Estimates, from a fitted model

# ML-estimated bandgap [eV]; ML-estimated volume per atom V₀ [Å³]; ML-estimated room-temperature thermal conductivity [W m⁻¹ K⁻¹]; ML-estimated coefficient of linear thermal expansion [10⁻⁶/K]; ML-estimated shear modulus [GPa]
tetragonal CsGe<sub>2</sub>Cl<sub>0.9</sub>Br<sub>4.1</sub> [#140] is 3.2 33.4 0.373 36 6.7
cubic La<sub>2</sub>Hf<sub>0.3</sub>Zr<sub>1.7</sub>O<sub>7</sub> [#227] is 4.9 14.22 1.73 10 80
Ca<sub>0.85</sub>Tb<sub>0.15</sub>MnO<sub>3.036</sub> is 1.5 10.59 3.00 12 100
Lu0.53Tm0.47VO4 is 3.6 12.93 6.4 4.7 55
Li<sub>2</sub>SrSiS<sub>4</sub> is 4.3 20.3 2.25 16 25
SrCu2As0.8N1.2 is 1.2 15.38 5.5 15 46
K2TiAg2S4 is 2.3 24.6 0.83 22 15
CaV0.78W0.22O3 is 1.0 11.18 2.22 12 80